Machine-learning estimates for real and hypothetical materials (not calculations)

[ML-r²SCAN] BaPt4Cu (P-6m2): shear modulus G = 64 GPa